Output of a DFT surrogate for real and hypothetical materials

Formula, Method, Contact potential [eV]
TiC (100) grown on Sb (0001), ML-r2SCAN+rVV10, 0.4